monolayer MoS2 on NbN(100)
functional: ML-r²SCAN+rVV10
work of separation without relaxation: 1.23 J/m^2

1L WSi₂N₄ contacted by TaC(100)
functional: ML-r²SCAN+rVV10
work of separation without relaxation: 0.44 J/m^2

1L Sb₂Te₃ contacted by Fe(110)
functional: ML-r²SCAN+rVV10
work of separation without relaxation: 2.26 J/m^2

1L PtTe₂ contacted by NiSi₂(110)
functional: ML-r²SCAN+rVV10
work of separation without relaxation: 0.65 J/m^2

monolayer GaTe on Sb(0001)
functional: ML-r²SCAN+rVV10
work of separation without relaxation: 0.21 J/m^2

1L SnO contacted by TiSe₂
functional: ML-r²SCAN+rVV10
work of separation without relaxation: 0.24 J/m^2

monolayer Bi2Te3 on Ru(10-10)
functional: ML-r²SCAN+rVV10
work of separation without relaxation: 3.34 J/m^2

1L GaSe contacted by VTe₂
functional: ML-r²SCAN+rVV10
work of separation without relaxation: 0.25 J/m^2

monolayer PtSe2 on PdTe2
functional: ML-r²SCAN+rVV10
work of separation without relaxation: 0.31 J/m^2

1L SnSe₂ contacted by PtTe
functional: ML-r²SCAN+rVV10
work of separation without relaxation: 0.31 J/m^2

1L GaTe contacted by VTe₂
functional: ML-r²SCAN+rVV10
work of separation without relaxation: 0.24 J/m^2

1L antimonene contacted by Co(101̄0)
functional: ML-r²SCAN+rVV10
work of separation without relaxation: 2.33 J/m^2

1L GeS contacted by Mg(101̄0)
functional: ML-r²SCAN+rVV10
work of separation without relaxation: 0.78 J/m^2

1L WSSe (S side down) contacted by Ti₂CCl₂
functional: ML-r²SCAN+rVV10
work of separation without relaxation: 0.29 J/m^2

1L PdSe₂ contacted by TaS₂
functional: ML-r²SCAN+rVV10
work of separation without relaxation: 0.31 J/m^2